Formula & Symmetry & Theory & Birefringence Δn \\
\hline
Ga7InHg4O16 & No. 166 & ML-HSE06 hybrid DFT & 0.026 \\
Tc2Zr3Ca5O15 & No. 12 & ML-r²SCANh, of the electrons alone, at long wavelengths & 0.051 \\
Ni2Te3O8 & No. 15 & ML-HSE06 hybrid DFT & 0.182 \\
MgBe3As2O9 & No. 164 & ML-HSE06 hybrid DFT & 0.014 \\
BeMg2Ca2S5 & No. 2 & ML-HSE06 hybrid DFT & 0.022 \\
KRhSO4Cl2 & No. 19 & ML-HSE06 hybrid DFT & 0.098 \\
RhRb2OCl5 & No. 63 & ML-HSE06 hybrid DFT & 0.048 \\
GdPbO2CN2 & No. 36 & ML-r2SCAN meta-GGA & 0.367 \\